Surrogate-model predictions

compound & method & interfacial work of separation [J/m²] \\
\hline
Pm$\bar{3}$m ScRh$_{3}$(100) covered by P6$_{3}$/mmc cobalt(0001) & estimated r2SCAN+rVV10 & 4.15 \\
P4/mmm TaRu(111) covered by Fm$\bar{3}$m titanium carbide (100) & estimated r2SCAN+rVV10 & 3.49 \\
F-43m ZnS(111)B on R-3m Bi2Te3(0001) & estimated r2SCAN+rVV10 & 0.34 \\
Cmcm CaAg(111) covered by Fm$\bar{3}$m protactinium nitride (111) & estimated r2SCAN+rVV10 & 1.9 \\